ML estimates for possibly hypothetical materials (not simulated directly):

ML-r²SCAN predicts that BeCo$_6$Ni$_{22}$P$_2$O$_{37}$ [P$\bar{1}$] has a cell volume per atom of 9.33 Å³ per atom.

ML-r²SCAN predicts that Si$_2$BiPd$_4$Pt$_3$ [P$\bar{3}$m1] has a cell volume per atom of 16.2 Å³ per atom.